Properties predicted by machine learning for materials that may not exist (not simulated directly)

Within ML-DFT-r2SCAN, Sr$_3$ScCo$_2$Ni$_6$Sn$_{15}$ (Cmmm) is found to have an estimated energy band gap of 0.00 eV.

Within ML-r2SCAN+U+rVV10 and HSE06, NaMnI$_3$ (P6$_3$/mmc) is found to have a static dielectric constant ε$_0$ of 8.8.